Estimates, from a fitted model

For each compound: ML-estimated bulk modulus [GPa]; ML-estimated melting temperature T_m [K]; ML-estimated volume per atom [Å³ per atom]; ML-estimated isotropic shear modulus [gigapascals]
scheelite-type MoEuO4 = 86 1700 13.8 40
Sr2Ni2Ge4WO15 = 98 1600 13.1 43
GaCuCo2 = 168 1300 11.9 63
Al5S6 = 64 1300 18.5 36
Sn3Ni = 84 830 21 35
MnSrSi2O6 = 93 1500 12.3 54
Nb3Ni2 = 210 1700 15.1 78
YbAl0.06In2Ga0.94 = 56 940 23 25